amorphous 41GeO₂-36SnO₂-20ZrO₂-3SiO₂ (mol%)
functional: ML-r²SCAN+rVV10
remark: a learned potential made the glass
Young's modulus: 96 GPa

amorphous Hf45C55 at 2.355 g/cm³
functional: ML-r²SCAN+rVV10
remark: a learned potential made the glass
Young's modulus: 210 GPa

amorphous Si₀.₇₄Ca₀.₂₆O₀.₇₈₁N₀.₆₃₉
functional: ML-r²SCAN+rVV10
remark: a learned potential made the glass
Young's modulus: 119 GPa

amorphous Sn3Se46Sr51
functional: ML-r²SCAN+rVV10
remark: a learned potential made the glass
Young's modulus: 36.0 GPa

amorphous In72Ti19Ta9 oxide
functional: ML-r²SCAN+rVV10
remark: a learned potential made the glass
Young's modulus: 108 GPa

amorphous 54.3Ta₂O₅-26.8HfO₂-15.7MgO-3.1Nb₂O₅ (mol%)
functional: ML-r²SCAN+rVV10
remark: a learned potential made the glass
Young's modulus: 101 GPa

amorphous 64.2Al₂O₃-15.1In₂O₃-9.4Lu₂O₃-11.3BaO (mol%)
functional: ML-r²SCAN+rVV10
remark: a learned potential made the glass
Young's modulus: 122 GPa

amorphous Ga₃₂Se₃₂Bi₃₆
functional: ML-r²SCAN+rVV10
remark: a learned potential made the glass
Young's modulus: 36.6 GPa

amorphous Al₀.₆₂Si₀.₂B₀.₁₈O₀.₈₆₈N₀.₄₈₈
functional: ML-r²SCAN+rVV10
remark: a learned potential made the glass
Young's modulus: 159 GPa

amorphous B₇₉Zr₂₁
functional: ML-DFT (r2SCAN)
remark: a learned potential made the glass; the modulus is about 15% above a fully relaxed glass's
Young's modulus: 239 GPa

amorphous Zr40Sc39La21 oxide
functional: ML-r²SCAN+rVV10
remark: a learned potential made the glass
Young's modulus: 122 GPa

amorphous Sr₂₁P₁₈Se₅₅S₆
functional: ML-r²SCAN+rVV10
remark: a learned potential made the glass
Young's modulus: 22.9 GPa

amorphous Si93Ni7 oxide
functional: ML-r²SCAN+rVV10
remark: a learned potential made the glass
Young's modulus: 68 GPa

amorphous 66.7In₂O₃-21.7ZnO-11.7MgO (mol%)
functional: ML-r²SCAN+rVV10
remark: a learned potential made the glass
Young's modulus: 109 GPa

amorphous Ca₀.₇Al₀.₂₄Si₀.₀₆O₀.₉₀₃N₀.₁₈₅
functional: ML-r²SCAN+rVV10
remark: a learned potential made the glass
Young's modulus: 87 GPa

amorphous 45.2SiO₂-30.1ZrO₂-17.2CaO-7.5B₂O₃ (mol%)
functional: ML-r²SCAN+rVV10
remark: a learned potential made the glass
Young's modulus: 75 GPa

amorphous Co₈₁P₁₄Ge₅
functional: ML-DFT (r2SCAN)
remark: a learned potential made the glass; the modulus is about 15% above a fully relaxed glass's
Young's modulus: 156 GPa

amorphous Sc64Bi23Ti13 oxide
functional: ML-r²SCAN+rVV10
remark: a learned potential made the glass
Young's modulus: 106 GPa

amorphous 51.6SnO₂-28GeO₂-7.5In₂O₃-12.9ZnO (mol%)
functional: ML-r²SCAN+rVV10
remark: a learned potential made the glass
Young's modulus: 107 GPa

amorphous Sb₂₂Si₇Se₅₇Te₁₄
functional: ML-r²SCAN+rVV10
remark: a learned potential made the glass
Young's modulus: 17.3 GPa

amorphous Zr₇₇Nb₁₄Ta₉
functional: ML-DFT (r2SCAN)
remark: a learned potential made the glass; the modulus is about 15% above a fully relaxed glass's
Young's modulus: 67 GPa

amorphous B43Ca57
functional: ML-DFT (r2SCAN)
remark: a learned potential made the glass; the modulus is about 15% above a fully relaxed glass's
Young's modulus: 28.7 GPa

amorphous Si₁₄Zn₇Se₇₉
functional: ML-r²SCAN+rVV10
remark: a learned potential made the glass
Young's modulus: 13.9 GPa

amorphous Hf93Lu7 oxynitride with 31% N
functional: ML-r²SCAN+rVV10
remark: a learned potential made the glass
Young's modulus: 160 GPa

amorphous 66HfO₂-27.7WO₃-6.4La₂O₃ (mol%)
functional: ML-r²SCAN+rVV10
remark: a learned potential made the glass
Young's modulus: 93 GPa

amorphous B₄₄Ga₂₈Te₂₈
functional: ML-r²SCAN+rVV10
remark: a learned potential made the glass
Young's modulus: 67 GPa

amorphous Co₈₄P₁₀B₆
functional: ML-DFT (r2SCAN)
remark: a learned potential made the glass; the modulus is about 15% above a fully relaxed glass's
Young's modulus: 159 GPa

amorphous 67.4TiO₂-23.9HfO₂-8.7Al₂O₃ (mol%)
functional: ML-r²SCAN+rVV10
remark: a learned potential made the glass
Young's modulus: 135 GPa

amorphous Hf₀.₆₁Te₀.₃₉O₁.₄₇₉N₀.₃₄₇
functional: ML-r²SCAN+rVV10
remark: a learned potential made the glass
Young's modulus: 100 GPa

amorphous 80.2Al₂O₃-19.8BaO (mol%)
functional: ML-r²SCAN+rVV10
remark: a learned potential made the glass
Young's modulus: 122 GPa

amorphous 64SiO₂-12.4Al₂O₃-13.5SrO-10.1TiO₂ (mol%)
functional: ML-r²SCAN+rVV10
remark: a learned potential made the glass
Young's modulus: 71 GPa

amorphous Ge₁₅Si₈₅
functional: ML-r²SCAN+rVV10
remark: a learned potential made the glass
Young's modulus: 99 GPa